At the ML-HSE06 level, the (010) surface of Sc23TcSe24S24 (P1) (from the bulk band edges) shows an ionization energy of 5.98 eV.
At the ML-r2SCAN+rVV10 level, a (1 2 1)-oriented surface of Ca2SrTe3 (Immm) (from the bulk band edges) shows an ionization energy of 4.74 eV.
At the ML-r2SCAN+rVV10 level, a (2-1-13)-oriented surface of Mg3TeO6 (magnesium orthotellurate) (R-3) (from the bulk band edges) shows an ionization energy of 6.94 eV.
According to ML-r2SCAN, a (10-12)-oriented surface of CrN2 (chromium dinitride) (P63/mmc) (from the bulk band edges) has an ionization energy of 4.59 eV.